Surrogate-model predictions

A Zn_In substitution beside yttrium substituting for indium in bixbyite In2O3 was studied in surrogate HSE06, where its binding energy associated with Y_In(0) + Zn_In(-1) → Y_In–Zn_In(-1) equals 0.08 eV.
Within ML-HSE06, a single Si atom replacing N and a single Li interstitial side by side in wurtzite AlN is found to have an energy gain upon Si_N(-1) + Li_i(+1) → Si_N–Li_i(0) of 1.05 eV.
An O vacancy neighboring an interstitial vanadium atom in ZnGaInO₄ in P2/m, #10 (an ordered alloy) was studied in ML-predicted HSE06, where its binding energy (> 0 is attractive) for (V_O–vanadiumᵢ)× from V_O× + vanadiumᵢ× equals 0.85 eV.
Within ML-HSE06, the 1NN complex of Cu at an interstitial site with the Nb-on-Y substitution in C-type Y2O3 is found to have an energy released by the reaction Nb_Y(+2) + Cu_i(+1) → Nb_Y–Cu_i(+3) of -0.03 eV.
Lithium substituting for copper paired with substitutional magnesium on the copper sublattice in Cu2O in Pn-3m was studied in ML-HSE06, where its binding energy of the neutral pair equals 0.15 eV.
Within ML-HSE06, a complex of N at a site normally held by Ge and interstitial Mn at nearest-neighbour separation in zinc-blende SiGe (an ordered alloy) is found to have a binding energy for N_Ge(0) + Mn_i(+1) → N_Ge–Mn_i(+1) of 1.56 eV.
The As-on-Si substitution in the first coordination shell of substitutional Sb on the Si site in 4H-SiC was studied in ML-predicted HSE06, where its binding energy (positive if they attract) (between neutral defects) equals -0.06 eV.
Within estimated HSE06, a single C atom replacing Ga adjacent to the Co interstitial in zinc-blende GaAs is found to have a binding energy of the neutral pair of 1.1 eV.